Estimated by a model fitted to DFT

| Formula | Functional | Remark | Work of separation [J/m²] |
|---|---|---|---|
| film of KHgF3(110) (Pm-3m) on CaSnO3(100) (Pnma) | estimated r²SCAN+rVV10 | - | 1.8 |
| film of LaTaO4(001) (P21/c) on Sr2B2O5(001) (P21/c) | estimated r²SCAN+rVV10 | - | 1.7 |
| film of CoSn2(110) (I4/mcm) on WC(10-10) (P-6m2) | estimated r²SCAN+rVV10 | - | 2.9 |
| film of TiTc(110) (Pm-3m) on BaF2(111) (Fm-3m) | estimated r²SCAN+rVV10 | this method failed a lab check: work of separation | 0.7 |
| Fm-3m ScSb(100) on Pa-3 PtP2(100) | estimated r²SCAN+rVV10 | this method failed a lab check: work of separation | 1.6 |
| film of Pd2B(101) (Pnnm) on Fe2O3(01-12) (R-3c) | estimated r²SCAN+rVV10 | this method failed a lab check: work of separation | 1.6 |
| Fm-3m Cu(100) on P63mc AlN(10-10) | estimated r²SCAN+rVV10 | this method failed a lab check: work of separation | 2.2 |
| P63/mmc Ti2GaC(0001) on P-62m Pd2Si(0001) | estimated r²SCAN+rVV10 | - | 4.2 |